Machine-learning estimates, not calculations

ML-estimated r2SCAN+rVV10 predicts that the GaS(0001)/GaAsO$_4$(0001) interface has a work of separation of 0.34 J/m².
ML-estimated r2SCAN+rVV10 gives the CuAl$_2$(211)/InP(110) interface (remark: this method failed a lab check: work of separation) a work of separation of 1.28 J/m².
ML-estimated r2SCAN+rVV10 predicts that the V$_3$B$_4$(001)/monoclinic Ga$_2$O$_3$(100) interface (remark: this method failed a lab check: work of separation) has a work of separation of 2.68 J/m².
ML-estimated r2SCAN+rVV10 gives the InGaO$_3$(0001)/InF$_3$(01$\bar{1}$2) interface a work of separation of 1.41 J/m².
ML-estimated r2SCAN+rVV10 predicts that the tetragonal HfO$_2$(001)/AlP(100) interface has a work of separation of 1.09 J/m².
ML-estimated r2SCAN+rVV10 gives the HfIr$_3$(111)/ScB$_2$(0001) interface a work of separation of 5.88 J/m².
ML-estimated r2SCAN+rVV10 gives the Ti$_5$Al$_2$C$_3$(0001)/Mg$_2$PN$_3$(100) interface (remark: this method failed a lab check: work of separation) a work of separation of 1.6 J/m².
ML-estimated r2SCAN+rVV10 gives the RbCl(100)/ThO$_2$(111) interface a work of separation of 0.36 J/m².
ML-estimated r2SCAN+rVV10 gives Hf(0001)/OsB$_2$(210) (remark: this method has passed no lab check, and failed one on pairs that react) a work of separation of 5.01 J/m².
ML-estimated r2SCAN+rVV10 gives the Hf$_2$Si(001)/Na(100) interface a work of separation of 1.19 J/m².
ML-estimated r2SCAN+rVV10 predicts that the CsPbF$_3$(100)/NaHF$_2$(01$\bar{1}$2) interface has a work of separation of 0.33 J/m².
ML-estimated r2SCAN+rVV10 gives P4132 Mo3Al2C(110) on Fm-3m Pt(110) a work of separation of 5.56 J/m².
ML-estimated r2SCAN+rVV10 gives the NiSi$_2$(111)/ScSi(010) interface a work of separation of 2.12 J/m².
ML-estimated r2SCAN+rVV10 gives I4/mmm TaNi2(001) on P6322 Ni3N(0001) a work of separation of 4.6 J/m².
ML-estimated r2SCAN+rVV10 predicts that the MnGa(001)/Na$_3$OCl(100) interface (remark: this method failed a lab check: work of separation) has a work of separation of 1.7 J/m².
ML-estimated r2SCAN+rVV10 predicts that the MgB$_2$(10$\bar{1}$1)/WTe$_2$(001) interface has a work of separation of 0.54 J/m².
ML-estimated r2SCAN+rVV10 gives P63/mmc WS2(0001) on R-3m Sr2NI(0001) a work of separation of 0.15 J/m².
ML-estimated r2SCAN+rVV10 predicts that the TlBr(110)/NdRhO$_3$(001) interface has a work of separation of 1.04 J/m².
ML-estimated r2SCAN+rVV10 gives the Ti$_8$C$_5$(0001)/Mo(100) interface a work of separation of 5.17 J/m².
ML-estimated r2SCAN+rVV10 predicts that I4/mmm Sr3Ti2O7(001) on P-4m2 CdZnTe2(001) [zincblende (100)] has a work of separation of 0.62 J/m².
ML-estimated r2SCAN+rVV10 gives the Ca(110)/RuB$_2$(110) interface a work of separation of 2.72 J/m².
ML-estimated r2SCAN+rVV10 gives the LaPt$_2$(111)/Zn(10$\bar{1}$0) interface a work of separation of 2.48 J/m².
ML-estimated r2SCAN+rVV10 predicts that the ZnAl$_2$S$_4$(100)/CaBr$_2$(100) interface has a work of separation of 0.73 J/m².
ML-estimated r2SCAN+rVV10 gives the Cu(100)/MgSc$_2$S$_4$(100) interface (remark: this method failed a lab check: work of separation) a work of separation of 1.19 J/m².